Estimated by a model fitted to DFT

surrogate DFT-r2SCAN gives V(Si)-mediated F(Si) diffusion in 4H-silicon carbide (1- charge state) a migration barrier of 6.09 eV.